Machine-learning estimates, not calculations

compound & system & functional & result \\
\hline
silicon & nearest-neighbor pair of a Si atom at an interstitial site and a Co_i interstitial & ML-predicted HSE06 & charge-neutral pair binding energy 1.56 eV \\
wurtzite AlN & 1NN complex of a vacant Al site with W substituting for Al & ML-HSE06 & binding energy (positive if they attract) (W_Al(+2) + v_Al(0) → W_Al–v_Al(+2)) 2 eV \\